Calculated results with some random noise added

We ran approximate hybrid DFT (HSE06) on substitutional Ba on the Hf site (Ba_Hf) in monoclinic hafnium oxide (remark: the host may rearrange around Ba_Hf(+1); a lower state of Ba_Hf(+1) may be missing; the host may rearrange around Ba_Hf(0)) and found that its donor level (+/0) above Ev is -0.06 eV. We ran approximate hybrid DFT (HSE06) on a vacancy of Si next to interstitial H in alpha-quartz SiO2 [P3221] (remark: v_Si–H_i(-1) may not be converged) and found that its double acceptor level (−/2−) above Ev is 4.72 eV. We ran approximate hybrid DFT (HSE06) on substitutional La on the Zr site (La_Zr) in tetragonal zirconium silicate [I4_1/amd] and found that its acceptor level (0/−) above Ev is 0.77 eV. We ran approximate hybrid DFT (HSE06) on Ga on Al's site next to Y on Al's site in wurtzite AlN [P63mc] and found that its donor level (+/0) above Ev is 0 eV.